A fitted model's guesses for materials that may not exist.

[ML-r2SCAN with hybrid band edges] amorphous Hf2Nd2O7 on SiGe (remark: a learned potential made the glass; this method failed a lab check; 4f levels left out): electron barrier height = 2.17 eV
[ML-r2SCAN with hybrid band edges] a-Ge0.6In0.4O1.8 deposited on 4H-SiC (remark: a learned potential made the glass; this method failed a lab check): electron barrier height = -1.39 eV